Predictions of a model fitted to DFT for materials that may not exist:

ZnAl₂Mg₃S₇ (P6₃mc), 300 K; ML-r2SCAN; median speed of heat-carrying phonons: 2.9 km/s
Sn₂N₂S (P3̄m1), 300 K; ML-r2SCAN; median speed of heat-carrying phonons: 3.3 km/s
Zn₆Na₂Rb₃KO₉ (P4₂/mnm), 300 K; ML-r2SCAN; median speed of heat-carrying phonons: 2.1 km/s
Sn₃GeS₄ (R3m), 300 K; ML-r2SCAN+rVV10; median speed of heat-carrying phonons: 1.7 km/s